# Learned estimates of DFT results (not first-principles results)

Calculations on F on Se's site in AgGa2AsSe2 (I-4m2) (in the growth that favours it most) with ML-r2SCAN+rVV10 with HSE06 band edges (remark: further charges may be stable) yield a formation energy E_f of the defect with charge -1 for a Fermi level at the top of the valence band of 2.36 eV. Calculations on H at an interstitial site (H_i) in ZrO2 (P21/c) (in the growth that favours it most) with ML-r2SCAN with HSE06 band edges (remark: further charges may be stable) yield a formation energy E_f of the defect with charge -1 for a Fermi level at the top of the valence band of 5.95 eV. Calculations on interstitial Mo in Cu2MoO4 (P-42m) (in the growth that favours it most) with ML-r2SCAN+rVV10 with HSE06 band edges (remark: further charges may be stable) yield a formation energy E_f of the defect with charge -1 for a Fermi level at the top of the valence band of 8.15 eV. With ML-r2SCAN+rVV10 with HSE06 band edges, we obtain for C on P's site in HgGa4P4Se (R3m) (in the growth that favours it most) (remark: further charges may be stable) a formation energy E_f of the defect with charge -1 for a Fermi level at the top of the valence band of 3.00 eV. Calculations on a N substitutional on O (NO) in beta-BiTaO4 (in the growth that favours it most) with ML-r2SCAN with HSE06 band edges (remark: further charges may be stable) yield a formation energy E_f of the defect with charge -1 for a Fermi level at the top of the valence band of 4.73 eV. Calculations on a Mg substitutional on Al (MgAl) in GaAlO3 (Pna21) (in the growth that favours it most) with ML-r2SCAN with HSE06 band edges (remark: further charges may be stable) yield a formation energy E_f of the defect with charge -1 for a Fermi level at the top of the valence band of 3.28 eV. With ML-r2SCAN with HSE06 band edges, we obtain for N on S's site in CoAsS (Pmn21) (in the growth that favours it most) (remark: further charges may be stable) a formation energy E_f of the defect with charge -1 for a Fermi level at the top of the valence band of 2.87 eV. Calculations on interstitial Te in HgBe2Te3 (Cmc21) (in the growth that favours it most) with ML-r2SCAN+rVV10 with HSE06 band edges (remark: further charges may be stable) yield a formation energy E_f of the defect with charge -1 for a Fermi level at the top of the valence band of 4.78 eV. With ML-r2SCAN with HSE06 band edges, we obtain for a Li substitutional on Zn (LiZn) in CuZn3InS5 (P1) (in the growth that favours it most) (remark: further charges may be stable) a formation energy E_f of the defect with charge -1 for a Fermi level at the top of the valence band of 1.06 eV. Calculations on an As substitutional on S (AsS) in AlS (R-3m) (in the growth that favours it most) with ML-r2SCAN+rVV10 with HSE06 band edges (remark: further charges may be stable) yield a formation energy E_f of the defect with charge -1 for a Fermi level at the top of the valence band of 2.19 eV. With ML-r2SCAN with HSE06 band edges, we obtain for a N substitutional on O (NO) in InBO3 (R-3c) (in the growth that favours it most) (remark: further charges may be stable) a formation energy E_f of the defect with charge -1 for a Fermi level at the top of the valence band of 5.29 eV. Calculations on a F substitutional on Se (FSe) in AgNaMgSiSe4 (I-4) (in the growth that favours it most) with ML-r2SCAN with HSE06 band edges (remark: further charges may be stable) yield a formation energy E_f of the defect with charge -1 for a Fermi level at the top of the valence band of 3.82 eV. With ML-r2SCAN with HSE06 band edges, we obtain for a C substitutional on N (CN) in YWN3 (C2/c) (in the growth that favours it most) (remark: further charges may be stable) a formation energy E_f of the defect with charge -1 for a Fermi level at the top of the valence band of 3.81 eV. Calculations on a thulium substitutional on nickel in GaNiSm₃S₇ (P6₃) (at the chemical potential limit most favorable to the defect) with ML-r2SCAN+rVV10 with HSE06 band edges (remark: further charges may be stable) yield a formation energy E_f of the defect with charge -1 for a Fermi level at the top of the valence band of 4.79 eV. Calculations on a Ga substitutional on Sn (GaSn) in Ba3Sn2 (P43212) (in the growth that favours it most) with ML-r2SCAN with HSE06 band edges (remark: further charges may be stable) yield a formation energy E_f of the defect with charge -1 for a Fermi level at the top of the valence band of 1.13 eV. With ML-r2SCAN with HSE06 band edges, we obtain for a Mg substitutional on Sb (MgSb) in orthorhombic Sb2O3 (Pccn) (in the growth that favours it most) (remark: further charges may be stable) a formation energy E_f of the defect with charge -1 for a Fermi level at the top of the valence band of 2.70 eV.